Surrogate-model predictions for real and hypothetical materials.

ML-r2SCAN meta-GGA run on LaCPTe in P4/nmm finished: ħω_p = 2.53 eV
ML-r2SCAN+rVV10 run on Bi5PbS6 in C2/m, no. 12 finished: ħω_p = 3.89 eV
ML-r2SCAN meta-GGA run on YMnZn2Co12Si3 in R3m finished: ħω_p = 3.09 eV
ML-r2SCAN meta-GGA run on Y2Pt2Bi in C2/c finished: ħω_p = 2.70 eV
ML-r2SCAN meta-GGA run on PdZnLaGe2 in Pmma, no. 51 finished: ħω_p = 3.84 eV
ML-r2SCAN meta-GGA run on NbMoPt4 in C2/m finished: ħω_p = 4.92 eV
ML-r2SCAN meta-GGA run on Pt4Pd in Immm finished: ħω_p = 7.01 eV
ML-r2SCAN meta-GGA run on Sr2Ca3Ga5Bi4Sb6 in R-3m finished: ħω_p = 2.50 eV
ML-r2SCAN meta-GGA run on ZnPtCoMn in F-43m, no. 216 finished: ħω_p = 4.43 eV
ML-r2SCAN meta-GGA run on In2CuRhSc4 in P-6m2, no. 187 finished: ħω_p = 3.29 eV
ML-r2SCAN meta-GGA run on Cu4BaGe2Te2 in C2/c, no. 15 finished: ħω_p = 2.01 eV
ML-r2SCAN meta-GGA run on Ba2SrAu3 in Pm finished: ħω_p = 3.36 eV
ML-r2SCAN meta-GGA run on Ga7Sr4La3 in C2/m, no. 12 finished: ħω_p = 1.87 eV
ML-r2SCAN+rVV10 run on Pd2Sr3Ba in C2/m, no. 12 finished: ħω_p = 2.07 eV
ML-r2SCAN meta-GGA run on CdPt2Ir2Th5 in P2/m, no. 10 finished: ħω_p = 3.21 eV
ML-r2SCAN meta-GGA run on Mg4Ti2Co7Ge2Rh in Fmm2, no. 42 finished: ħω_p = 2.26 eV